Predictions of a model fitted to DFT (not simulated directly):

ML-r2SCAN+rVV10 run on melt-quenched amorphous Bi0.81Ga0.19O1.5 (remark: a learned potential made the glass) finished: density = 7.9 g/cm³